{"compound": "amorphous SiO2/HfO2 with an oxide layer of Ce", "method": "ML-r2SCAN", "remark": "a learned potential made the glass; this method failed a lab check; the HfO2 is largely crystalline", "shift in threshold voltage [V]": -0.486}
{"compound": "(Be,V)Ox-inserted amorphous SiO2/HfO2 at a cation dose of 3.6×10¹⁴ cm⁻² (50% Be, 50% V)", "method": "ML-r2SCAN", "remark": "a learned potential made the glass; this method failed a lab check; the HfO2 is largely crystalline", "shift in threshold voltage [V]": -0.007}
{"compound": "amorphous SiO2/HfO2 with a mixed-oxide dipole layer (75% Bi, 25% La)", "method": "ML-r2SCAN", "remark": "a learned potential made the glass; this method failed a lab check; the HfO2 is largely crystalline", "shift in threshold voltage [V]": -0.712}
{"compound": "a-SiO2/a-HfO2 interface with PaO_x interlayer", "method": "ML-r2SCAN", "remark": "a learned potential made the glass; this method failed a lab check; the HfO2 is largely crystalline", "shift in threshold voltage [V]": -0.213}
{"compound": "amorphous SiO2/HfO2 with a mixed-oxide dipole layer (50% Ga, 50% In)", "method": "ML-r2SCAN", "remark": "a learned potential made the glass; this method failed a lab check; the HfO2 is largely crystalline", "shift in threshold voltage [V]": -0.037}
{"compound": "amorphous SiO2/HfO2 with a mixed-oxide dipole layer (50% Li, 50% Th)", "method": "ML-r2SCAN", "remark": "a learned potential made the glass; this method failed a lab check; the HfO2 is largely crystalline", "shift in threshold voltage [V]": -0.705}
{"compound": "amorphous SiO2/HfO2 with a mixed-oxide dipole layer (75% Na, 25% Y)", "method": "ML-r2SCAN", "remark": "a learned potential made the glass; this method failed a lab check; the HfO2 is largely crystalline", "shift in threshold voltage [V]": -1.359}
{"compound": "amorphous SiO2/HfO2 with an oxide layer of Ra", "method": "ML-r2SCAN", "remark": "a learned potential made the glass; this method failed a lab check; the HfO2 is largely crystalline", "shift in threshold voltage [V]": -1.120}